Formula & Symmetry & System & Theory & Remark & Result \\
\hline
ScPd/Si(100) contact, with Ba segregation & - & - & ML-r²SCAN & - & specific interfacial energy 0.27 J/m^2 \\
Cr₁₂Gd₁₂O₃₅ & Pm & - & ML-r²SCAN & - & E_form -3.08 eV/atom \\
NbY₂ & Pnma & - & ML-r²SCAN & - & bulk elastic modulus 57 GPa \\
Ga₂SnLi₃ & Cmcm & - & ML-rev-vdW-DF2 & - & predicted bandgap 0.00 eV \\
Cu₃Be gate electrode on a-Al₂O₃ & - & - & ML-r²SCAN & a learned potential made the glass; this method failed a lab check & gate electrode EWF 4.07 eV \\
monolayer WS2 on VS2 & - & - & ML-r2SCAN+rVV10 & - & work per unit area to rigidly separate the interface 0.32 J/m^2 \\
Nb₃In₂S₆ & P-62m & - & ML-r2SCAN+rVV10 & - & bulk elastic modulus 51.0 GPa \\
InCdPS & P3m1 & S_Cd & ML-HSE06 & further charges may be stable & (0/+) defect level above the top of the valence band 0.56 eV \\
Ag(111) on SrF2(110) (fluorite structure) & - & - & ML-r2SCAN+rVV10 with HSE06 band edges & - & n-type SBH 4.34 eV \\
Li₄K₂O₃ & I4/mmm & - & ML-r²SCAN & - & electron effective mass 0.51 m_e \\
Mn gate electrode on a-ZrO₂ & - & - & ML-r²SCAN & a learned potential made the glass; this method failed a lab check & gate electrode EWF 4.20 eV \\
TiSi2-type RuAl₂(001)/AlB2-type YSi₂(10-10) stack & - & - & ML-r2SCAN+rVV10 & this method failed a lab check & work of separation (WoS) 2.56 J/m^2 \\
amorphous Co63Te21Ga16 oxide & - & - & ML-r²SCAN & a learned potential made the glass & static dielectric constant 13.5 \\
Ni₂GeMoRe₂O₁₄ & P-31c & - & ML-r2SCAN+U & - & electron effective mass 5.2 m_e \\
amorphous Ta₂O₅-TiO₂-Ga₂O₃ (36.1 mol% TiO₂ and 17.2 mol% Ga₂O₃, balance Ta₂O₅) & - & - & ML-r2SCAN+rVV10 & a learned potential made the glass & formation energy per atom -2.91 eV/atom \\
amorphous Al50Y28Si22 oxide & - & - & ML-HSE06 & a learned potential made the glass & predicted E_gap (incl. tail states) 5.49 eV \\